cubic CaS(100) on cubic MgTe2(100) by ML-r2SCAN+rVV10 with HSE06 band edges => valence offset (film less substrate) -0.36 eV
hexagonal SrP(10-10) on cubic SrTiO3(100) by ML-r2SCAN+rVV10 with HSE06 band edges => valence offset (film less substrate) 2.94 eV
orthorhombic YBO3(100) on trigonal Sm2O2S(0001) by ML-r2SCAN+rVV10 with HSE06 band edges (remark: 4f levels left out) => valence offset (film less substrate) -1.47 eV
Pnma GdAlO3(100) on R-3m BaGeF6(11-20) by ML-r2SCAN+rVV10 with HSE06 band edges (remark: 4f levels left out) => valence offset (film less substrate) 3.45 eV